a Ge3In(221) slab in Pm-3m was studied in ML-DFT (r2SCAN), where its surface energy per unit area equals 0.4 J/m².